Estimated by a model fitted to DFT

ML-estimated HSE06 gives the nearest-neighbour configuration of an interstitial H atom and In occupying one Al site in alpha-Al2O3 [R-3c] (remark: shallow levels aren't counted) a ε(+1/-1) above the valence band maximum of 5.28 eV. ML-HSE06 gives the Si_Hf-Li_i pair in monoclinic HfO2 [P21/c] (remark: shallow levels aren't counted) a thermodynamic charge transition level (0/-1) from the valence band of 4.63 eV. ML-predicted HSE06 predicts that a nearest-neighbor pair of substitutional Ca on the Si sublattice and As replacing a Si atom in 4H-SiC [P63mc] (remark: shallow levels aren't counted) has a ε(0/-1) referenced to the valence band edge of 1.07 eV. ML-estimated HSE06 gives a complex of a Ge_Ga substitution and substitutional Na on the Ga sublattice in beta-Ga2O3 (remark: shallow levels aren't counted) a position of the 0/-1 level above the VBM of 1.03 eV.